## BeCdSi2As4 in I-4, In on Cd's site
an ML model of the study of a defect (r2SCAN, against HSE06's band edges) results
remark: further charges may be stable
defect formation energy (DFE) with E_F at the center of the band gap, under defect-favoring growth conditions: 0.30 eV

## HfAs2O7 in C2/c
ML-DFT (r2SCAN) results
hole effective mass m_p*: 5.1 m₀

## Cd3Pt on amorphous HfO2
ML-DFT (r2SCAN) results
remark: a learned potential made the glass
unrelaxed work of separation: 0.80 J/m^2

## La2Ni16Ga in R3m
ML-DFT (r2SCAN) results
unscreened plasma frequency: 2.48 eV

## non-crystalline Si79Sn21
ML-r2SCAN+rVV10 results
remark: a learned potential made the glass
formation energy per atom: 0.21 eV per atom

## Ce1 K2 Mn1 O4 in P2/c, Pb_Mn defect
ML-r2SCAN with HSE06 band edges results
remark: further charges may be stable
(1-/0) acceptor level above the valence band: 2.35 eV

## tetragonal BaZrN2(001) grown on tetragonal PrOBr(001)
ML-r2SCAN+rVV10 results
remark: this method failed a lab check
ideal work of separation (W_sep): 0.27 J/m^2

## Mg3 O9 S2 in P21/m, O_i defect, at the chemical potential limit most favorable to the defect
ML-r2SCAN with HSE06 band edges results
remark: further charges may be stable
ΔH_f (E_F = E_VBM + E_g/2): 2.96 eV

## bismuth-II, indium dissolved at low concentration
ML-r2SCAN+rVV10 results
enthalpy of solution from the pure element: 0.19 eV

## hexagonal Zr(0001) grown on face-centered cubic Au(111), lattice match 2
ML-r2SCAN+rVV10 results
remark: this method failed a lab check
ideal work of separation (W_sep): 3.88 J/m^2

## calcium metagermanate (CaGeO3) in P-1, Mg_Ge defect, at the chemical potential limit most favorable to the defect
ML-r2SCAN with HSE06 band edges results
remark: further charges may be stable
ΔH_f (E_F = E_VBM + E_g/2): 2.67 eV

## α-FeSi2 on 3C-SiC(001)
ML-DFT (r2SCAN) results
specific interfacial energy: 2.02 J/m^2